K2ZrF6 [P-31m, no. 162] was studied in ML-r2SCAN+D4, where its bulk modulus equals 31.6 GPa.